Learned estimates of DFT results for known or invented materials

According to ML-r2SCAN, Ru in Al at 650 K has an intergranular segregation free energy of -0.5 eV.